Estimates from a network trained on simulations:

With ML-r²SCAN, we obtain for YNiO<sub>2</sub> [R-3m] (remark: without LO-TO splitting) a highest-frequency Γ mode without LO–TO splitting of 658 cm-1.

Calculations on amorphous Co<sub>15</sub>Ta<sub>11</sub>W<sub>9</sub>Zr<sub>65</sub> alloy with ML-r²SCAN (remark: a learned potential made the glass; the modulus is about 15% above a fully relaxed glass's) yield an elastic modulus of 78 GPa.

With ML-r2SCAN+rVV10, we obtain for amorphous Sb59Ta41 oxide (remark: a learned potential made the glass) a mass density ρ<sub>m</sub> of 6.55 g/cm3.

With ML-r2SCAN+rVV10, we obtain for Li<sub>3</sub>GeS<sub>3</sub> [R-3] an enthalpy of formation of -1.14 eV/atom.

Calculations on WOBr<sub>4</sub> [I4] (at 300 K) with ML-r²SCAN yield a lattice contribution to thermal conductivity in the isotopically pure limit of 2.03 W/m·K.

Calculations on Pt<sub>3</sub>Ga deposited on AlGaSb<sub>2</sub> (001) with ML-r²SCAN yield an interface energy of -0.43 J m⁻².

Calculations on a neutral As vacancy in AlAs [P6<sub>3</sub>mc] (As-rich) with ML-r²SCAN yield an energy of formation of 4.70 eV.

Calculations on LaGe on H-terminated diamond(111) with ML-r2SCAN with HSE06 band edges (remark: this method failed a lab check) yield a Schottky barrier to the conduction band of 3.37 eV.

Calculations on Hf3ScZn4Pd4O16 [R-3m] with ML-r²SCAN (remark: without LO-TO splitting) yield a highest-frequency Γ mode without LO–TO splitting of 710 cm-1.

With ML-r2SCAN+rVV10 with HSE06 band edges, we obtain for the Pm-3m HoHg (110)/Pnma SrCaSn (100) interface (remark: this method failed a lab check; 4f levels left out) a Schottky barrier to the conduction band of 0.21 eV.

Calculations on a-Ge<sub>9</sub>S<sub>23</sub>Sb<sub>55</sub>Te<sub>13</sub> with ML-r2SCAN+rVV10 (remark: a learned potential made the glass) yield a mass density ρ<sub>m</sub> of 5.31 g/cm3.

Calculations on La(111) on Ta3N5(110) (pseudobrookite structure) with ML-r2SCAN+rVV10 with HSE06 band edges yield a Schottky barrier to the conduction band of 0.26 eV.

With ML-r2SCAN+rVV10 with HSE06 band edges, we obtain for the Pnma Ru<sub>2</sub>Si (001)/C2/m Al<sub>2</sub>O<sub>3</sub> (100) interface (remark: this method failed a lab check) a Schottky barrier to the conduction band of 2.64 eV.

Calculations on Ni<sub>5</sub>Sc [P4/mmm] with ML-r²SCAN yield a shear modulus of 81 GPa.

With ML-r²SCAN, we obtain for Ti<sub>3</sub>SiC<sub>2</sub> deposited on In<sub>2</sub>AsP (001) an interface energy of -0.92 J m⁻².

Calculations on Mg<sub>2</sub>NbN<sub>3</sub> [C2/c] with ML-r²SCAN yield an estimated energy band gap of 1.64 eV.

Calculations on LaZn3P3 [P63/mmc] with ML-r²SCAN yield an electron effective mass of 0.47 m₀.

Calculations on the H interstitial in AlSi<sub>4</sub>C<sub>4</sub>N [Pmc2<sub>1</sub>] with an ML model of the study of a defect (r2SCAN, against HSE06's band edges, with one trapped carrier's self-interaction removed) (remark: further charges may be stable) yield a defect formation energy at mid-gap under the most favorable growth conditions of 2.55 eV.

With ML-r2SCAN+rVV10, we obtain for the (02-21) facet of Zr<sub>2</sub>SnSe<sub>5</sub> [P3m1] a surface energy of 0.40 J m⁻².

Calculations on Zr<sub>3</sub>Rh<sub>2</sub>Cu [Cmmm] with ML-r²SCAN yield a shear modulus of 32.9 GPa.

With ML-r2SCAN+rVV10 with HSE06 band edges, we obtain for the P6<sub>3</sub>/mmc Sr (0001)/I4<sub>1</sub>22 CdAs<sub>2</sub> (110) interface (remark: this method failed a lab check) a Schottky barrier to the conduction band of -0.03 eV.

With ML-GGA-PBEsol, we obtain for EuAg<sub>4</sub>Sn<sub>8</sub> [I4/mmm] an intrinsic resistivity at 300 K of 32.8 μΩ·cm.

With ML-r²SCAN, we obtain for the InPt/a-SiO<sub>2</sub> interface (remark: a learned potential made the glass; this method failed a lab check) an effective work function of 4.03 eV.

Calculations on the (111) facet of Rh<sub>2</sub>BGe [P4/mmm] with ML-RPBE yield a DFT-RPBE CO adsorption energy of -0.90 eV.